RuSb on ZnO (0001̄) was studied in ML-r2SCAN, where its specific interfacial energy equals 1.17 J m⁻².